Estimates, from a fitted model

Hi all, just a reminder that the ML-estimated band gap of cesium tetrabromopalladate (Cs2PdBr4) (No. 123) is 2.26 eV.

Hi all, just a reminder that the ML-estimated band gap of H2Ge6O13 is 4.92 eV.

Hi all, just a reminder that the ML-estimated band gap of Nb0.2V1.8S5 is 1.26 eV.

Hi all, just a reminder that the ML-estimated Debye θ of Pt2KSe2 (space group No. 139) is 170 kelvin.

Hi all, just a reminder that the ML-estimated lattice thermal conductivity of CoCuS2 is 12.7 W/(m K).

Hi all, just a reminder that the ML-estimated Debye θ of GaGe2Pd2 is 300 kelvin.

Hi all, just a reminder that the ML-estimated elastic constant c11 of Al20V2RhAu is 220 GPa.

Hi all, just a reminder that the ML-estimated refractive index of FeRbPHO5 is 1.74.

Hi all, just a reminder that the ML-estimated band gap of Cu3NbS3.79Se0.21 is 2.67 eV.

Hi all, just a reminder that the ML-estimated heat of formation of Ti2HfO6 is -3.42 eV/atom.

Hi all, just a reminder that the ML-estimated elastic modulus E of GaTi6SiC4 is 263 gigapascals.

Hi all, just a reminder that the ML-estimated bulk modulus of Os7C3 is 450 GPa.